Estimates from a network trained on simulations for materials that may not exist (not calculations)

ML-r²SCAN gives amorphous Fe52B23Nb14Mo11 (remark: a learned potential made the glass) a mass density (ρ) of 7.82 g/cm³.
ML-r²SCAN gives amorphous Co59Fe26B15 (remark: a learned potential made the glass) an energy of formation of 0.04 eV per atom.
ML-HSE06 predicts that TlSb7In3IrTa4O28 (space group P1) has a predicted VBM–CBM gap of 1.75 eV.
ML-HSE06 predicts that a Zn monovacancy (V_Zn) in PtZn (space group P2_13, No. 198) (remark: further charges may be stable) has a (0/-1) CTL above the VBM of 0.21 eV.
ML-r²SCAN gives In and F on each other's sites in FIn2 (space group P-3m1, No. 164) (charge: 0) a formation energy of a close antisite pair of 1.45 eV.
ML-HSEsol predicts that Na5NdS4 (space group C2/m, No. 12) (remark: without LO-TO splitting) has a highest Γ-point phonon frequency of 290 cm⁻¹.
ML-r²SCAN gives CuNiTi6 (space group Pm-3, No. 200) a ΔEf of -0.08 eV per atom.
ML-HSE06 predicts that AgAl4As7Na6Sr (space group P2_1, No. 4) has a predicted VBM–CBM gap of 1.82 eV.
ML-r2SCAN+rVV10 predicts that amorphous Ga0.45Na0.14C0.11N0.3 (ρ = 2.303 g/cm³) (remark: a learned potential made the glass) has an energy of formation of -0.34 eV per atom.
ML-HSE06+SOC gives InP0.5Sb0.5/GaSb, coherently strained to (001)-oriented InP (remark: this method failed a lab check) a valence band offset (InP0.5Sb0.5 relative to GaSb) of -0.34 eV.
ML-r²SCAN predicts that Cd2H2O4Zn (space group P2/c, No. 13) has a bulk elastic modulus of 89 GPa.
ML-r²SCAN gives CdCo5Si (space group P4/mmm, No. 123) a predicted VBM–CBM gap of 0.00 eV.